Neural-network predictions for materials that may not exist (not calculations)

ML-r²SCAN+U+rVV10 gives Mg4Al7GaI32 in Fmm2 an electron band mass of 1.8 m0.
ML-r²SCAN+rVV10 predicts that ClHMgS in P63mc has an electron band mass of 0.5 m0.
ML-r²SCAN+rVV10 predicts that Br6LiRuTl in P312 has an electron band mass of 6 m0.
ML-DFT-r2SCAN predicts that LiPrSi2O6 in C2/c has an electron band mass of 0.6 m0.
ML-r²SCAN+U gives MnNiO12Pt2Ra4 in Pm an electron band mass of 10 m0.
ML-r²SCAN+U predicts that F6K4Mn in R-3c has an electron band mass of 0.6 m0.
ML-r²SCAN+rVV10 gives C3H4KN3O4 in C2/m an electron band mass of 5 m0.
ML-r²SCAN+rVV10 predicts that Cl6IrK2Tl in P-3m1 has an electron band mass of 1.1 m0.